Estimates for ideal, clean interfaces

formula  functional  remark  work of interfacial separation [J m-2]
W2C(010) (Pbcn) deposited on K2Te(110) (Fm-3m)  ML-estimated r²SCAN+rVV10  this method failed a lab check: work of separation  1.31